Predictions of a model fitted to DFT for known or invented materials:

| Formula | Functional | Remark | Formation energy [eV/atom] |
|---|---|---|---|
| a-TiAlSiLaOx (Ti:Al:Si:La = 42:31:23:4) | ML-r²SCAN+rVV10 | a learned potential made the glass | -3.20 |
| a-P–Se–S (7 at.% P, 9 at.% Se and 84 at.% S) | ML-r²SCAN+rVV10 | a learned potential made the glass | 0.02 |
| a-ZrHfTiTaOx (Zr:Hf:Ti:Ta = 50:21:15:14) | ML-r²SCAN+rVV10 | a learned potential made the glass | -3.54 |
| a-Mg–H (79 at.% Mg and 21 at.% H, mass density 2.140 g cm⁻³) | ML-r²SCAN+rVV10 | a learned potential made the glass | 0.03 |
| a-YZnSnOx (Y:Zn:Sn = 61:26:13) | ML-r²SCAN+rVV10 | a learned potential made the glass | -3.03 |
| amorphous Mg62In38 oxide | ML-r²SCAN+rVV10 | a learned potential made the glass | -2.35 |
| a-Al–Se–S (13 at.% Al, 33 at.% Se and 54 at.% S) | ML-r²SCAN+rVV10 | a learned potential made the glass | -0.19 |
| amorphous Se12Te88 | ML-r²SCAN+rVV10 | a learned potential made the glass | 0.12 |
| a-Al-Ge-O-N (cation ratio Al:Ge = 67:33, N/(N+O) = 0.32) | ML-r²SCAN+rVV10 | a learned potential made the glass | -2.11 |
| amorphous Al67Zr22Si11 oxide | ML-r²SCAN+rVV10 | a learned potential made the glass | -3.29 |
| a-Nb–Al–Ge–Se (56 at.% Nb, 7 at.% Al, 28 at.% Ge and 9 at.% Se) | ML-r²SCAN+rVV10 | a learned potential made the glass | -0.36 |
| a-Zr-La-Si-O-N (cation ratio Zr:La:Si = 46:45:9, N/(N+O) = 0.32) | ML-r²SCAN+rVV10 | a learned potential made the glass | -2.97 |
| a-YGeBaOx (Y:Ge:Ba = 47:28:25) | ML-r²SCAN+rVV10 | a learned potential made the glass | -3.11 |
| amorphous Zr48Ti41Nb11 oxide | ML-r²SCAN+rVV10 | a learned potential made the glass | -3.42 |
| amorphous Hf77Ta17B6 oxide | ML-r²SCAN+rVV10 | a learned potential made the glass | -3.54 |
| a-TiNbBiOx (Ti:Nb:Bi = 41:40:19) | ML-r²SCAN+rVV10 | a learned potential made the glass | -2.82 |
| a-Zn–Mg–Ge–Se (23 at.% Zn, 22 at.% Mg, 36 at.% Ge and 19 at.% Se) | ML-r²SCAN+rVV10 | a learned potential made the glass | -0.33 |
| a-SiTaZnOx (Si:Ta:Zn = 53:41:6) | ML-r²SCAN+rVV10 | a learned potential made the glass | -2.92 |
| Ta–Co–Ti amorphous alloy (43 at.% Ta, 30 at.% Co and 27 at.% Ti) | ML-DFT (r2SCAN) | a learned potential made the glass | -0.01 |
| amorphous Si53Mg39Li8 oxide | ML-r²SCAN+rVV10 | a learned potential made the glass | -2.96 |
| a-PbWYOx (Pb:W:Y = 51:35:14) | ML-r²SCAN+rVV10 | a learned potential made the glass | -2.20 |
| amorphous Ni61Y31Nb8 | ML-DFT (r2SCAN) | a learned potential made the glass | -0.22 |
| a-TaLaGeOx (Ta:La:Ge = 62:23:15) | ML-r²SCAN+rVV10 | a learned potential made the glass | -3.04 |
| amorphous Mg49Ge44Se7 oxide | ML-r²SCAN+rVV10 | a learned potential made the glass | -2.27 |